Machine-learning estimates, not calculations

ML-predicted r2SCAN+rVV10 predicts that PrMg (100) (Pm-3m) on a discandium carbide (0001) (P-3m1) substrate has a work of separation W_sep of 1.8 J/m2. ML-predicted r2SCAN+rVV10 predicts that NbRu (111) (P4/mmm) on an indium monotelluride (110) (Fm-3m) substrate has a work of separation W_sep of 2.6 J/m2. ML-predicted r2SCAN+rVV10 predicts that NbGa3 (001) (I4/mmm) on a BaNb4O6 (001) (P4/mmm) substrate has a work of separation W_sep of 1.4 J/m2. ML-predicted r2SCAN+rVV10 predicts that Ni3Sn4 (100) (C2/m) on a silver gallium sulfide (101) (I-42d) substrate (remark: this method failed a lab check: work of separation) has a work of separation W_sep of 1.7 J/m2. ML-predicted r2SCAN+rVV10 predicts that Pm-3m YPd3(110) on Pm-3m SrZrO3(100) (remark: this method failed a lab check: work of separation) has a work of separation W_sep of 1.8 J/m2. ML-predicted r2SCAN+rVV10 predicts that Im-3m Ta(100) on Pm-3m YPt3(110) has a work of separation W_sep of 5.3 J/m2. ML-predicted r2SCAN+rVV10 predicts that strontium selenide (100) (Fm-3m) on a lead selenide (110) (Fm-3m) substrate has a work of separation W_sep of 0.4 J/m2. ML-predicted r2SCAN+rVV10 gives TbZn (110) (Pm-3m) on a sodium telluride (110) (Fm-3m) substrate (remark: this method failed a lab check: work of separation) a work of separation W_sep of 1 J/m2. ML-predicted r2SCAN+rVV10 predicts that lanthanum monosulfide (100) (Fm-3m) on a tin (110) (I41/amd) substrate has a work of separation W_sep of 1.3 J/m2. ML-predicted r2SCAN+rVV10 gives titanium diboride (0001) (P6/mmm) on a molybdenum disulfide (0001) (R3m) substrate (remark: this method failed a lab check: work of separation) a work of separation W_sep of 3.3 J/m2. ML-predicted r2SCAN+rVV10 predicts that LaMg3 (111) (Fm-3m) on a Sc3InN (111) (Pm-3m) substrate has a work of separation W_sep of 2.1 J/m2. ML-predicted r2SCAN+rVV10 gives iridium (110) (Fm-3m) on a cobalt monosilicide (110) (P213) substrate a work of separation W_sep of 4.5 J/m2. ML-predicted r2SCAN+rVV10 predicts that AlGaAs2 (100) (P-4m2) [zincblende (110)] on a cobalt(II,III) oxide (110) (Fd-3m) substrate has a work of separation W_sep of 2.4 J/m2. ML-predicted r2SCAN+rVV10 predicts that KPrTe2 (0001) (R-3m) on a thallium iodide (010) (Cmcm) substrate has a work of separation W_sep of 0.3 J/m2. ML-predicted r2SCAN+rVV10 gives Pnma Cr3C(010) on R-3m NaHF2(01-12) (remark: this method failed a lab check: work of separation) a work of separation W_sep of 0.8 J/m2. ML-predicted r2SCAN+rVV10 gives niobium phosphide (001) (I41md) on a lanthanum nitride (100) (Fm-3m) substrate (remark: this method failed a lab check: work of separation) a work of separation W_sep of 2.3 J/m2.